Crystal; Symmetry; Case; Method; Formation energy [eV]
IrLa₂O₅; Pnma, No. 62; neutral V_Ir, Ir-rich; ML-r2SCAN; 1.80